Estimated by a model fitted to DFT

Within ML-predicted r2SCAN+rVV10, I4/mcm CoSn2(100) on Pmmn Cu3Sn(001) is found to have an interface separation energy of 1.4 J m-2. Zr(0001) on VN(001) (rock salt structure) was studied in ML-predicted r2SCAN+rVV10 (remark: this method has passed no lab check, and failed one on pairs that react), where its work of interfacial separation per unit area equals 3.6 J m-2. Within ML-predicted r2SCAN+rVV10, a film of hexagonal Dy (10-10) on rhombohedral Sr3P2O8 (0001) (remark: this method failed a lab check: work of separation) is found to have an interface separation energy of 0.9 J m-2. Within ML-predicted r2SCAN+rVV10, C2/m TaSb2(10-1) on I4/m Nb5Se4(100) is found to have an interface separation energy of 0.5 J m-2. Within ML-predicted r2SCAN+rVV10, Fdd2 Au2O3(110) on F-43m GaP(110) is found to have an interface separation energy of 3.2 J m-2. P-4m2 HgCdTe2(100) [zincblende (110)] on R-3m CaCN2(01-12) was studied in ML-predicted r2SCAN+rVV10, where its interface separation energy equals 0.3 J m-2. a film of cubic Nb3Au (110) on cubic NaH (100) was studied in ML-predicted r2SCAN+rVV10 (remark: this method failed a lab check: work of separation), where its interface separation energy equals 1.3 J m-2. a film of tetragonal Ta2Ni (110) on tetragonal CoGa3 (111) was studied in ML-predicted r2SCAN+rVV10, where its interface separation energy equals 4.1 J m-2. a film of cubic CdS (110) on trigonal CaCd2Sb2 (0001) was studied in ML-predicted r2SCAN+rVV10, where its interface separation energy equals 0.6 J m-2. a film of cubic YMg (100) on tetragonal SrMoO4 (001) was studied in ML-predicted r2SCAN+rVV10 (remark: this method failed a lab check: work of separation), where its interface separation energy equals 3.2 J m-2. Al (001)/orthorhombic perovskite-structured LaScO3 (001) was studied in ML-predicted r2SCAN+rVV10 (remark: this method failed a lab check: a work of adhesion's change between two substrates), where its work of interfacial separation per unit area equals 1.5 J m-2. a film of cubic AuZn (100) on hexagonal YCu5 (10-10) was studied in ML-predicted r2SCAN+rVV10, where its interface separation energy equals 3 J m-2. Within ML-predicted r2SCAN+rVV10, a film of hexagonal Be (0001) on hexagonal TiB2 (10-12) is found to have an interface separation energy of 3 J m-2. Within ML-predicted r2SCAN+rVV10, a film of cubic CoGa (110) on orthorhombic Sb2Se3 (101) (remark: this method failed a lab check: work of separation) is found to have an interface separation energy of 0.6 J m-2. Within ML-predicted r2SCAN+rVV10, a film of orthorhombic ScSi (001) on TiO2 (112) (I41/amd) (remark: this method failed a lab check: work of separation) is found to have an interface separation energy of 1.5 J m-2. Within ML-predicted r2SCAN+rVV10, a film of orthorhombic ScGe (111) on cubic La (111) is found to have an interface separation energy of 2 J m-2.